Properties predicted by machine learning for possibly hypothetical materials (not calculations):

wurtz-stannite Cu2HgSiSe4(110)/cubic InP(110) | ML-r2SCAN+rVV10 with HSE06 band edges | valence offset (film less substrate) 0.2 eV